The numbers that follow are not calculations or measurements: all are machine-learned estimates of what the specified method would give. Some random noise has been added.

Within surrogate r²SCAN+rVV10, the work of separation (relaxed separated slabs minus the joined interface, per unit area, with the impurity on its preferred side) for K(110) on YB₆(111) with 4.50 ML of S trapped beneath the film (remark: this method has passed no lab check, and failed one on pairs that react) comes to 0.80 J/m^2.
The short answer is that the surrogate r²SCAN+rVV10 film-substrate work of separation (including relaxation, with the impurity remaining on the surface where it is more stable) for Ag(001) bonded to TaSi₂(112̄1) with H at 0.93 monolayer coverage in between (remark: this method has passed no lab check, and failed one on pairs that react) is 1.3 J/m^2.
The table lists the surrogate r²SCAN+rVV10 separation energy per unit area (after relaxation, impurity kept on the side that minimizes the energy) for a film of Re(0001) on YVO₄(100) with 0.50 ML of N at the interface (remark: this method failed a lab check: a work of adhesion's change between two substrates) as 0.9 J/m^2.
Density functional theory with surrogate r²SCAN+rVV10 puts the work of separation (relaxed, with the impurity staying on whichever surface gives the lower energy) for MgAl₂O₄(001) coated with Pd(111), with 5.4 S atoms per square nanometre at the boundary (remark: this method failed a lab check: a work of adhesion's change between two substrates) at about 0.5 J/m^2.
The surrogate r²SCAN+rVV10 prediction for the work of adhesion (energy per area to part the interface into relaxed surfaces, leaving the impurity where the energy is lower) of the Cr(110)-on-Pd₂Si(112̄1) interface carrying S impurities at 6.6e14 cm⁻² (remark: this method has passed no lab check, and failed one on pairs that react) is 1.1 J/m^2.
For Ta(110) bonded to HfC(001) with N at 0.57 monolayer coverage in between (remark: this method has passed no lab check, and failed one on pairs that react), we find the surrogate r²SCAN+rVV10 work of separation to be 2.32 J/m^2.
The surrogate r²SCAN result for the work of separation after relaxation of the NiAl(110)-on-Ta₂C(011̄1) interface carrying 13.6 atoms of C per square nanometre (remark: not checked against measurements) is 2.16 J/m^2.
The surrogate r²SCAN functional places the film-substrate work of separation (including relaxation, with the impurity remaining on the surface where it is more stable) for Ag(111) on C-terminated WC(0001) with an amount of F equivalent to 0.14 ML where the two meet (remark: not checked against measurements) at about 2.11 J/m^2.
With surrogate r²SCAN, the impurity-modified work of separation for Cd(0001) deposited over 1.1e15 Cl atoms per square centimetre on B-terminated Ta₂B(001) (remark: not checked against measurements) is about 0.2 J/m^2.
The entry for BaF₂(110) covered first with 3.7e14 S atoms per square centimetre and then with Nb(110) (remark: not checked against measurements) records the surrogate r²SCAN relaxed work of adhesion as 0.15 J/m^2.
